Surrogate-model predictions

We ran ML-predicted r2SCAN+rVV10 on tetragonal Nb₄N₅ (100) deposited on orthorhombic KAs (001) (remark: this method failed a lab check: work of separation) and found that its work of separation (WoS) is 0.73 J/m^2.
We ran ML-predicted r2SCAN+rVV10 on cubic TiRe (110) deposited on tetragonal IrO₂ (110) and found that its work of separation (WoS) is 4.94 J/m^2.
When P4/mmm K2PtCl4(100) on R-3m RbHoS2(0001) is calculated with ML-predicted r2SCAN+rVV10, the work of separation (WoS) is 0.76 J/m^2.
We ran ML-predicted r2SCAN+rVV10 on P6/mmm YGa2(0001) on P6/mmm AlB2(10-11) and found that its work of separation (WoS) is 2.54 J/m^2.
When orthorhombic InGaN₂ (100) [wurtzite (11-20)] deposited on orthorhombic DyCl₃ (001) is calculated with ML-predicted r2SCAN+rVV10, the work of separation (WoS) is 0.54 J/m^2.
When InSe (0001) (P6̄m2) deposited on cubic TlBr (110) is calculated with ML-predicted r2SCAN+rVV10, the work of separation (WoS) is 0.26 J/m^2.
When orthorhombic Pd₂B (010) deposited on cubic KZnF₃ (100) is calculated with ML-predicted r2SCAN+rVV10 (remark: this method failed a lab check: work of separation), the work of separation (WoS) is 0.84 J/m^2.
We ran ML-predicted r2SCAN+rVV10 on tetragonal Hf₃Ge₂ (111) deposited on hexagonal MgB₂ (101̄0) and found that its work of separation (WoS) is 4.45 J/m^2.
When tetragonal MgF₂ (100) deposited on cubic AgI (100) is calculated with ML-predicted r2SCAN+rVV10, the work of separation (WoS) is 0.27 J/m^2.
We ran ML-predicted r2SCAN+rVV10 on the Ga (010)–OsB₂ (210) interface (remark: this method has passed no lab check, and failed one on pairs that react) and found that its interfacial cleavage energy is 2.44 J/m^2.
We ran ML-predicted r2SCAN+rVV10 on Pm-3m HfRu(110) on P213 CoSi(110) and found that its work of separation (WoS) is 4.21 J/m^2.
We ran ML-predicted r2SCAN+rVV10 on hexagonal LaZn₅ (101̄0) deposited on tetragonal MnIr (110) and found that its work of separation (WoS) is 3.56 J/m^2.
When tetragonal V₃S (101) deposited on monoclinic Y₂Si₂O₇ (010) is calculated with ML-predicted r2SCAN+rVV10 (remark: this method failed a lab check: work of separation), the work of separation (WoS) is 1.89 J/m^2.
We ran ML-predicted r2SCAN+rVV10 on cubic Cu₃Au (100) deposited on tetragonal Zr₅Te₄ (110) and found that its work of separation (WoS) is 1.66 J/m^2.
When tetragonal Na₂HgO₂ (001) deposited on cubic MgTe₂ (100) is calculated with ML-predicted r2SCAN+rVV10, the work of separation (WoS) is 0.23 J/m^2.
We ran ML-predicted r2SCAN+rVV10 on W (110) (Im3̄m) deposited on cubic K₂O (111) (remark: this method failed a lab check: work of separation) and found that its work of separation (WoS) is 0.5 J/m^2.